| formula | space group | case | theory | work function [eV] |
|---|---|---|---|---|
| LiZr$_{2}$Ta$_{2}$Hf$_{3}$O$_{2}$ | #166 | (0001) face | ML-r2SCAN meta-GGA | 2.7 |
| CoNbSe$_{2}$ | #35 | (110) face | ML-r2SCAN meta-GGA | 4.7 |